{"formula": "Sr(111)/Li-terminated γ-LiAlO2-type LiAlO2(101)", "xc": "ML-r2SCAN+rVV10", "remark": "this method failed a lab check", "ideal work of separation (W_sep) [J/m2]": 0.76}
{"formula": "YBiO3", "sg": "R3c, No. 161", "xc": "ML-r2SCAN", "κ_L (avg., isotopically pure, 300 K, r2SCAN-BTE) [W/m·K]": 3.4}
{"formula": "NPt3(110)", "sg": "Pm-3m, No. 221", "xc": "ML-r2SCAN", "electron work function [eV]": 5.38}
{"formula": "DyNiAl", "sg": "P-62m, No. 189", "xc": "ML-r2SCAN+rVV10", "modulus of rigidity [GPa]": 38.8}
{"formula": "Rb2Al2Sb3", "sg": "Pbca", "xc": "ML-HSE06", "predicted VBM–CBM gap [eV]": 1.31}
{"formula": "LiPbBiF8", "sg": "I-4, No. 82", "xc": "ML-r2SCAN", "effective mass of holes [m_e]": 2.95}
{"formula": "Fe2Sb2O7", "sg": "P3121, No. 152", "xc": "ML-r2SCAN+U", "effective mass of holes [m_e]": 22.7}
{"formula": "Er2ZnSi3(011)", "sg": "Fddd, No. 70", "xc": "ML-r2SCAN", "electron work function [eV]": 3.89}
{"formula": "Ga11Ge4Se85 glass", "xc": "an ML model of a learned potential", "dens. [g/cc]": 4.21}
{"formula": "1L ZrS3 supported on Al(110)", "xc": "ML-r2SCAN+rVV10 with HSE06 band edges", "remark": "this method failed a lab check", "n-type Schottky barrier height [eV]": 0.09}
{"formula": "Zn", "sg": "I4/mmm, No. 139", "case": "ruthenium dissolved at low concentration", "xc": "ML-r2SCAN", "solution enthalpy referenced to the pure solute element [eV]": -0.05}
{"formula": "Al2GeSe", "sg": "I-42d, No. 122", "case": "Ti_Al", "xc": "ML-HSE06", "remark": "further charges may be stable", "acceptor level (0/-1) above E_v [eV]": 1.51}
{"formula": "Cr(110) on BeO(10−10) (wurtzite structure)", "xc": "ML-r2SCAN+rVV10", "remark": "this method failed a lab check", "ideal work of separation (W_sep) [J/m2]": 1.05}
{"formula": "In0.0625Al0.9375N/In0.1875Al0.625Ga0.1875N heterojunction on a (0001) GaN substrate", "xc": "ML-HSE06 with spin–orbit coupling", "remark": "this method failed a lab check", "ΔE_v (In0.0625Al0.9375N relative to In0.1875Al0.625Ga0.1875N) [eV]": -0.33}
{"formula": "Sr4P2O", "sg": "I4/mmm", "xc": "ML-r2SCAN+rVV10", "modulus of rigidity [GPa]": 36.4}
{"formula": "LaGa2 on GaN(000-1)", "xc": "ML-r2SCAN with HSE06 band edges", "remark": "this method failed a lab check", "n-type Schottky barrier height [eV]": 1.02}
{"formula": "non-crystalline Ni38Ti26B36", "xc": "ML-r2SCAN", "remark": "a learned potential made the glass; the modulus is about 15% above a fully relaxed glass's", "Young's modulus [GPa]": 194}
{"formula": "SrTiO3(100)/CaHI(001) stack", "xc": "ML-r2SCAN+rVV10", "remark": "this method failed a lab check", "separation work [J/m2]": 0.36}
{"formula": "Ta2(NO3)Br", "sg": "P2/m, No. 10", "xc": "ML-r2SCAN", "effective mass of electrons [m_e]": 0.91}
{"formula": "Li4Cu2Te2Se", "sg": "P-3m1", "xc": "ML-r2SCAN+rVV10", "average linear thermal expansion coefficient at room temperature [×10⁻⁶ K⁻¹]": 25.4}
{"formula": "Li2La2Sn3O10(103)", "sg": "I4/mmm, No. 139", "case": "from the bulk band edges", "xc": "ML-r2SCAN", "ionization potential [eV]": 6.06}
{"formula": "Ge4Ga12Se84 glass", "xc": "ML-r2SCAN+D3", "remark": "a learned potential made the glass", "ΔE_form [eV atom⁻¹]": -0.13}
{"formula": "Y3Au3Sb4", "sg": "I-43d, No. 220", "case": "Cr_Sb", "xc": "ML-HSE06", "remark": "further charges may be stable", "acceptor level (0/-1) above E_v [eV]": 0.42}
{"formula": "RbPrCdSe3", "sg": "Cmcm, No. 63", "xc": "ML-HSE06", "electronic part of the relative permittivity (ε_el)": 5.08}
{"formula": "YTa2CoOs4B2", "sg": "P4/mbm, No. 127", "xc": "ML-r2SCAN", "modulus of rigidity [GPa]": 151}
{"formula": "Mg2HgZn2Se5", "sg": "Imm2, No. 44", "xc": "ML-r2SCAN", "κ_L (avg., isotopically pure, 300 K, r2SCAN-BTE) [W/m·K]": 2.54}
{"formula": "Zr2BaSb3", "sg": "P-4m2, No. 115", "xc": "ML-r2SCAN", "predicted VBM–CBM gap [eV]": 0.00}
{"formula": "RuP4", "sg": "P21/c, No. 14", "xc": "ML-r2SCAN", "effective mass of holes [m_e]": 0.67}
{"formula": "Ca2LuRuO6", "sg": "R3m, No. 160", "xc": "ML-r2SCAN", "predicted VBM–CBM gap [eV]": 1.06}
{"formula": "amorphous Zn65W21Ge14 oxide", "xc": "ML-r2SCAN with HSE06's shift", "remark": "a learned potential made the glass; this method failed a lab check", "predicted Tauc gap [eV]": 3.85}
{"formula": "Y10Sr6O21", "sg": "P21, No. 4", "xc": "ML-r2SCAN+U", "enthalpy of formation [eV atom⁻¹]": -3.62}
{"formula": "KAgTa2Pt4O14(102)", "sg": "P21, No. 4", "xc": "ML-r2SCAN", "ionization potential [eV]": 5.50}